Machine-learning estimates for known or invented materials.

[ML-r2SCAN with HSE06 band edges] Cu3Se2 contact to Si (110) (remark: this method failed a lab check): electron barrier = 0.48 eV
[ML-r2SCAN+rVV10] TiAl (101)/MoSi-terminated Mo3Si (001) (remark: this method failed a lab check): work of separation = 3.86 J/m²
[ML-r2SCAN+rVV10] a-Ta-S-Ge (26 at.% S and 13 at.% Ge, balance Ta) (remark: a learned potential made the glass): Young's modulus = 136 GPa
[ML-r2SCAN+rVV10] InP (111)A (F-43m) covered by TaS2 (0001) (P6_3/mmc), coincidence cell 3 (remark: this method failed a lab check): work of separation = 0.71 J/m²
[ML-r²SCAN] amorphous aluminum tungsten oxide (Al0.88W0.12O1.68) (remark: a learned potential made the glass): static dielectric constant = 9.0
[ML-r²SCAN] TaMn3Al5Fe3Ge4 [C2], (1 3 1) surface: work function = 4.39 eV
[ML-r2SCAN+rVV10] Fm-3m Pt(100) on Cmcm MgTi2O5(001) (remark: this method failed a lab check): work of separation = 1.31 J/m²
[ML-r²SCAN] La3Pt12In [P4/mmm]: plasma frequency = 3.29 eV
[ML-r²SCAN] Ca2ZnCu8Au [Pm]: plasma frequency = 5.06 eV
[ML-HSE06 + SOC] AlAs/InxGa1−xP (x = 0.25) heterojunction on InP(001) (remark: this method failed a lab check): electron barrier from the first layer into the second = -0.10 eV
[ML-r²SCAN] Ta3Ir on amorphous ZrO2 (remark: a learned potential made the glass; this method failed a lab check): effective work function = 3.95 eV
[ML-r²SCAN] YZr2As3 [R-3m]: shear modulus = 66 GPa
[ML-r²SCAN] Ta [Im-3m], dilute Bi solute: heat of solution from its element = 0.73 eV
[ML-r2SCAN+rVV10 with HSE06 band edges] NbAs (001) (I4_1md)/PbTi3O7 (001) (P2_1/m) interface (remark: this method failed a lab check): electron barrier = 0.61 eV
[ML-r2SCAN+U] BeGe2O4 [Pnma]: formation energy = -1.99 eV per atom
[ML-r²SCAN] La4Au2O [Cmce], (1 0 0) surface: adsorption energy of H2O by r2SCAN = -0.91 eV